Surrogate-model predictions

Calculations on P on C's site next to Te on C's site in 4H-SiC with surrogate HSE06 (remark: shallow levels aren't counted) yield a ε(+3/+1) − E_V of 2 eV. Calculations on substitutional La on the Hf sublattice next to an extra, interstitial N atom in monoclinic HfO2 with ML-estimated HSE06 yield an association energy for La_Hf(-1) + N_i(0) → La_Hf–N_i(-1) of 0.46 eV.